Estimated by a model fitted to DFT

ML-estimated HSE06 gives the In_C-Mo_C complex in diamond a binding energy for all-neutral constituents of 3.74 eV.